Estimates from a network trained on simulations for real and hypothetical materials (not first-principles results).

Within ML-HSE06, on the structure from r2SCAN+U, CsCeCrO4 (Imma) is found to have a clamped-ion dielectric permittivity ε(∞) of 4.28.
the crystalline NbW–amorphous Al2O3 interface, with 7 O/nm² at the interface was studied in ML-r2SCAN (remark: a learned potential made the glass; this method failed a lab check), where its gate electrode EWF equals 4.68 eV.
amorphous Sb12Ta32Se56 was studied in ML-r2SCAN (remark: a learned potential made the glass), where its static relative permittivity εr equals 19.5.
Mo3Nb8CoO32 (R3m) was studied in ML-r2SCAN (remark: without LO-TO splitting), where its highest optical phonon frequency at Γ equals 1052 cm^-1.